At the ML-r2SCAN with HSE06 band edges level, the H interstitial (H_i) in Se5Ti2 [P2_1/m, no. 11] (remark: further charges may be stable) shows an E(0/+1) - E_VBM of 0.59 eV.
At the ML-hybrid DFT (HSE06) level, Zr on La's site in LaYTe3 [Cmcm] (remark: further charges may be stable) shows an E(0/+1) - E_VBM of 0.51 eV.